Machine-learning estimates, not calculations

When the orthorhombic Ru5Si3(010)/monoclinic Pt3Si(11-1) interface is calculated with estimated r2SCAN+rVV10, the interfacial work of separation is 3.94 J m-2.